Task: estimate the ML-r²SCAN result for Y6UO12 [R-3].
Answer: α_e 11.3

Q: What does ML-r²SCAN give for cubic GeFeIrNi [F-43m]?
A: The R(650 nm) is 52.0 %.

Task: estimate the ML-r²SCAN result for monoclinic La₈Zn₂Al [C2/m].
Answer: 13 component of the elastic stiffness tensor in Voigt notation 23 GPa

Task: estimate the ML-r²SCAN result for Y3ZnN [P21/m].
Answer: Debye temperature θ_D 322 K

Task: estimate the ML-r²SCAN result for tetragonal CsRb₂Ga₉ [I-4m2].
Answer: Debye temperature Θ_D based on the mean phonon frequency ⟨ω⟩ 231 K

Task: estimate the ML-r²SCAN result for Pd4HgZn2Bi [I4/mmm].
Answer: 12 component of the elastic stiffness tensor in Voigt notation 89 GPa

Q: What does ML-r²SCAN give for cubic Hf₆Mg₂₃Sb [Fm-3m]?
A: The estimated E_g (with SOC) is 0.00 eV.

Task: estimate the ML-r2SCAN+rVV10 shifted to the HSE06 gap result for RbDy2CuSe4 [Cmcm].
Answer: optical absorption edge at 1 μm⁻¹ (direct transitions only) 2.30 eV